Surrogate-model predictions (not first-principles results):

crystal  symmetry  case  functional  remark  result
rhombohedral Ti8In4C6N3  R-3m  -  ML-DFT-r2SCAN  -  resistivity at 300 K 31.9 μΩ cm
ZnS(110) covered by NiGe  -  -  ML-DFT-r2SCAN  -  interface energy 1.37 J/m²
amorphous Si72La28 oxide  -  -  an ML model of a learned potential  -  density 3.43 g/cm³
hexagonal Ti2NbC (titanium niobium carbide)  P6_3/mmc  -  ML-DFT-PBEsol  -  resistivity at 300 K 37.8 μΩ cm
amorphous Si95Al5 oxynitride with 21% N  -  -  ML-r2SCAN+rVV10  a learned potential made the glass  density 2.45 g/cm³
Cu(111) (Fm-3m)/YF3(010) (Pnma)  -  -  ML-r2SCAN+rVV10  this method failed a lab check  work of separation 0.43 J/m²
Ag  -  isolated Cr solute atom  ML-DFT-r2SCAN  -  heat of solution from its element 0.70 eV
rhombohedral CaLu3Te8 (calcium lutetium telluride)  R3m  -  ML-DFT-r2SCAN  -  shear modulus 11.1 GPa
VGa2Te5OsS  Ccce  (001) surface, from the bulk band edges  ML-r2SCAN+rVV10  -  ionization potential 4.99 eV
MgTe–Hg0.375Zn0.125Cd0.5Te heterointerface, pseudomorphic on CdTe(001)  -  -  ML-HSE06 + spin-orbit coupling  this method failed a lab check  hole barrier from the first layer into the second -0.86 eV
tetragonal MgInCrO4 (magnesium indium chromium oxide)  P4_122  -  ML-r2SCAN+U  -  shear modulus 69 GPa
Hg0.25Zn0.75S0.9375Te0.0625–GaP heterointerface, pseudomorphic on Ge(110)  -  -  ML-HSE06 + spin-orbit coupling  this method failed a lab check  electron barrier from the first layer into the second 0.54 eV
film of TiPt on a-HfSiO4  -  -  ML-DFT-r2SCAN  a learned potential made the glass; this method failed a lab check  effective work function 4.14 eV
non-crystalline Si0.54Y0.39Al0.07O1.354N0.277  -  -  ML-DFT-r2SCAN  a learned potential made the glass  predicted gap with tail states 3.84 eV
monoclinic ThTi3O8 (thorium titanium oxide)  Cm  (010) surface plane  ML-r2SCAN+rVV10  -  ionization potential 6.80 eV
orthorhombic intermetallic Ba6Mn2In  Immm  neutral Ba vacancy, barium-rich environment  ML-DFT-r2SCAN  -  formation energy 0.94 eV